Crystal & Method & Remark & φ$_{Bn}$ [eV] \\
\hline
Ti$_{3}$Pt/α-Ga$_{2}$O$_{3}$(11$\bar{2}$0) interface & ML-r²SCAN with HSE06 band edges & this method failed a lab check & 0.30 \\
PtSn4 on AlN(10-10) & ML-r²SCAN with HSE06 band edges & this method failed a lab check & 2.69 \\
CrP$_{2}$/3C-SiC(110) interface & ML-r²SCAN with HSE06 band edges & this method failed a lab check & 0.37 \\
Fe/α-Ga$_{2}$O$_{3}$(0001) interface & ML-r²SCAN with HSE06 band edges & this method failed a lab check & 0.90 \\